Estimates for ideal, clean interfaces

Within ML-r2SCAN+rVV10, TiN(100) deposited on SrSn(010) is found to have a work of separation of 0.72 J m-2. PtCoO2(0001) deposited on K(111) was studied in ML-r2SCAN+rVV10, where its work of separation equals 2.83 J m-2. Within ML-r2SCAN+rVV10, I4/mcm Mo5Si3(100) on Fd-3m ScNi2(100) is found to have a work of separation of 4.34 J m-2. TiO2-terminated SrTiO3(001) covered by Ir(001) was studied in ML-r2SCAN+rVV10 (remark: this method failed a lab check: a work of adhesion's change between two substrates), where its work of separation equals 1.92 J m-2. Within ML-r2SCAN+rVV10, TiO2-terminated BaTiO3(001) covered by Ca(001) (remark: this method failed a lab check: a work of adhesion's change between two substrates) is found to have a work of separation of 2.63 J m-2. Ni2Si(001) deposited on TbHg(100) was studied in ML-r2SCAN+rVV10, where its work of separation equals 3.7 J m-2. RbBr(110) deposited on Sr2NBr(10-14) was studied in ML-r2SCAN+rVV10, where its work of separation equals 0.35 J m-2. Cu3VS4(110) deposited on Ga2AsP(100) [zincblende (110)] was studied in ML-r2SCAN+rVV10, where its work of separation equals 0.96 J m-2. Within ML-r2SCAN+rVV10, Pt(110) deposited on Ta3B2(110) is found to have a work of separation of 5.79 J m-2. Sn(101) deposited on NbB2(10-11) was studied in ML-r2SCAN+rVV10, where its work of separation equals 1.68 J m-2. B6O(01-12) deposited on Bi2GeO5(100) was studied in ML-r2SCAN+rVV10, where its work of separation equals 3.01 J m-2. AuSn(10-11) deposited on bcc W(100) was studied in ML-r2SCAN+rVV10, where its work of separation equals 3.74 J m-2.